Machine-learning estimates, not calculations

ML-r2SCAN+rVV10 run on SrBr2(110)/Bi2Se3(0001) stack finished: W_sep = 0.2 J/m2
ML-r2SCAN+rVV10 run on Ca3BiN(110)/ZrOS(110) stack finished: W_sep = 1.41 J/m2
ML-r2SCAN+rVV10 run on R-3c Zr3O(0001) on P63/mmc Sr(0001) finished: W_sep = 1.77 J/m2
ML-r2SCAN+rVV10 run on P-4m2 HgCdTe2(100) [zincblende (110)] on Fm-3m KBr(110) finished: W_sep = 0.45 J/m2
ML-r2SCAN+rVV10 run on CaWO4(001)/MnS(100) stack finished: W_sep = 0.89 J/m2
ML-r2SCAN+rVV10 run on Ni(111)–KCl(110) (rock salt structure) interface (remark: this method failed a lab check: a work of adhesion's change between two substrates) finished: W_sep = 0.57 J/m2
ML-r2SCAN+rVV10 run on SrGa4(112)/LaSF(001) stack (remark: this method failed a lab check: work of separation) finished: W_sep = 0.69 J/m2
ML-r2SCAN+rVV10 run on BeSe(110)/Lu2Sn2O7(110) stack finished: W_sep = 1.19 J/m2